Machine-learning estimates, not calculations

## hexagonal GeO₂, Cuᵢ–Zn(Ge)
estimated HSE06 results
pairing energy (positive means attraction) for Fermi level at the host's own trapped hole's level: 0.48 eV

## wurtzite GaN (space group P6₃mc), V(Ga)–V(Ga)
ML-HSE06 results
remark: shallow levels aren't counted
(3-/4-) defect level above the top of the valence band: 2.67 eV

## hexagonal BN, V(N)–La(B)
ML-estimated HSE06 results
pairing energy (positive means attraction) for La(B)⁰ + V(N)⁺ ⇌ (La(B)-V(N))⁺: 3.95 eV

## rhombohedral AlLaO₃ (space group R3̄c), Sc(La)–Ga(Al)
estimated HSE06 results
pairing energy (positive means attraction) for neutral defects: 0.06 eV

## C (space group Fd-3m), Mn on C's site next to interstitial H
ML-HSE06 results
pairing energy (positive means attraction) for Fermi level at the conduction band minimum: 0.82 eV

## monoclinic HfO₂, P(O)–Ni(Hf)
ML-predicted HSE06 results
remark: shallow levels aren't counted
(5+/3+) defect level above the top of the valence band: 1.24 eV

## β-Ga₂O₃ (space group C2/m), vanadium diffusing interstitially, charge state +2
ML-predicted r²SCAN results
migration barrier: 0.91 eV

## tetragonal O₃SrTi (space group I4/mcm), Cuᵢ–Al(Ti)
ML-predicted HSE06 results
pairing energy (positive means attraction) for Al(Ti)⁻ + Cuᵢ³⁺ ⇌ (Al(Ti)-Cuᵢ)²⁺: 0.65 eV

## CuAu-I ordered As₂GaIn, Sn(Ga)–Fe(In), ordered arrangement of the alloy atoms
ML-estimated HSE06 results
pairing energy (positive means attraction) for neutral defects: 0.54 eV

## garnet Al₅O₁₂Y₃ (space group Ia3̄d), calcium diffusing interstitially, charge state +2
ML-predicted HSE06 results
migration barrier: 1.1 eV

## B4 OZn, Hf(Zn)–Al(Zn)
surrogate HSE06 results
pairing energy (positive means attraction) for neutral defects: -0.87 eV

## α-Al₂O₃, O(Al)–C(Al)
ML-predicted HSE06 results
remark: shallow levels aren't counted
(2+/+) defect level below the bottom of the conduction band: 5.4 eV

## cubic O₃Sc₂, Cᵢ–Sn(Sc)
estimated HSE06 results
pairing energy (positive means attraction) for neutral defects: 1.65 eV

## rutile O₂Sn (space group P4₂/mnm), antimony diffusing interstitially, charge state +1
ML-estimated HSE06 results
migration barrier: 0.87 eV

## zircon-type O₄SiZr (space group I4₁/amd), palladium diffusing interstitially, charge state +2
surrogate r²SCAN results
migration barrier: 0.85 eV

## diamond-cubic Ge (space group Fd-3m), Al on Ge's site next to Zn on Ge's site
ML-estimated HSE06 results
pairing energy (positive means attraction) for Al(Ge)⁻ + Zn(Ge)²⁻ + h⁺ ⇌ (Al(Ge)-Zn(Ge))²⁻: -0.41 eV

## monoclinic O₂Zr, Oᵢ–N(O)
ML-HSE06 results
remark: shallow levels aren't counted
(3+/2+) defect level above the top of the valence band: 1.77 eV

## wurtzite BeO (space group P63mc), C on O's site next to F on O's site
ML-HSE06 results
pairing energy (positive means attraction) for C(O)⁺ + F(O)⁺ ⇌ (C(O)-F(O))²⁺: -0.29 eV

## sinoite (N₂OSi₂), Mn(Si)–Mn(Si)
estimated HSE06 results
remark: shallow levels aren't counted
(3-/4-) defect level above the top of the valence band: 5.05 eV

## cuprite (Cu₂O), Cuᵢ–W(Cu)
surrogate HSE06 results
remark: shallow levels aren't counted
(+/0) defect level above the top of the valence band: 1.03 eV

## MgO (space group Fm-3m), Ge on Mg's site next to Sr on Mg's site
ML-estimated HSE06 results
pairing energy (positive means attraction) for Ge(Mg)⁰ + Sr(Mg)⁰ ⇌ (Ge(Mg)-Sr(Mg))⁰: 0.21 eV

## HfO₄Zr (space group Pc), Na(Hf)–Mn(Hf), ordered arrangement of the alloy atoms
estimated HSE06 results
remark: shallow levels aren't counted
(+/0) defect level below the bottom of the conduction band: 4.76 eV

## 3C-CSi (space group F4̄3m), Fᵢ–S(C)
ML-estimated HSE06 results
pairing energy (positive means attraction) for S(C)²⁺ + Fᵢ⁻ ⇌ (S(C)-Fᵢ)⁺: 1.11 eV

## bixbyite In₂O₃, P(O)–La(In)
estimated HSE06 results
remark: shallow levels aren't counted
(3+/+) defect level above the top of the valence band: 1.8 eV